Estimated by a model fitted to DFT

[ML-predicted r²SCAN+rVV10] BeO (11−20) (wurtzite type)–La (001) interface (remark: this method failed a lab check: a work of adhesion's change between two substrates): W_sep = 0.86 J/m2
[ML-predicted r²SCAN+rVV10] hexagonal Ru (0001) on tetragonal Cu2ZnGeS4 (103) (remark: this method failed a lab check: work of separation): W_sep = 2.48 J/m2